{"formula": "Hf₂Mg₂NiIrPt₂", "sg": "#9", "case": "neutral Hf monovacancy, Hf-rich regime", "xc": "ML-DFT (r2SCAN)", "formation energy [eV]": 3.5}